Estimated by a model fitted to DFT

Pbam Ru5Si3(010) on Pnnm NiSb2(010) by surrogate r2SCAN+rVV10 → ideal work of separation 3.06 J/m^2
NdGaO3(001) (Pnma) on LaGaO3(100) (Pnma) by surrogate r2SCAN+rVV10 → ideal work of separation 3.15 J/m^2